# ML estimates for materials that may not exist (not first-principles results)

LiAuSn in P63/mmc / ML-r²SCAN / Fermi-level density of states 0.268 per eV per atom
CoVO3 in Cmcm / ML-r²SCAN / magnetisation μ0M 0.000 T
BaLaAsTe in R3m / ML-r²SCAN+rVV10 and r²SCAN / elastic constant C44 37.5 GPa
LiBaYO3 in Cmcm / ML-r²SCAN shifted to the HSE06 gap / zero-frequency electronic refractive index 1.88
ScGa7N8 in Cm / ML-r²SCAN / (e31,f²/ε)_max 4.95 GPa
Mg2Al4V3SiO14 in P-1 / ML-r²SCAN shifted to the HSE06 gap / c-axis refractive index at 589 nm 1.75
Fe3Ga3Pt2 in Pmmm / ML-r²SCAN / lowest Drude plasma frequency 3.85 eV
La3Mn2Sb3O14 in R-3m / ML-r²SCAN+U / tensile modulus 212 GPa
Zr10Te9 in C2/c / ML-r²SCAN / bulk modulus B 80 GPa
LaHf6Al7Zn in P-6m2 / ML-r²SCAN / TD 361 K
Ta2TcRh in Fm-3m / ML-r²SCAN / total magnetic moment per atom 0.039 Bohr magnetons per atom
TbMn2As2 in I4/mmm / ML-r²SCAN (remark: 4f moments left out) / energetic preference for ferromagnetism over the lowest-lying alternative ordering -196 meV per magnetic atom
AgReO4 in I41/a / ML-r²SCAN / hole–LO-phonon Fröhlich coupling αh 5.4
BaCaMnO4 in I4mm / ML-r²SCAN+U shifted to the HSE06 gap / linear absorption coefficient (direct transitions, 589 nm) 0.1 per μm
DyTa3O9 in P21/m / ML-r²SCAN with spin–orbit coupling / k-linear conduction-band spin-splitting coefficient 0.0000 eV Å
SbZn2InO6 in R3 / ML-r²SCAN / bulk modulus B 175 GPa